Values estimated by a neural network for real and hypothetical materials

ML-r2SCAN+rVV10 run on monolayer WSSe (Se side down) on Ti3C2Cl2 finished: unrelaxed W_sep = 0.29 J/m^2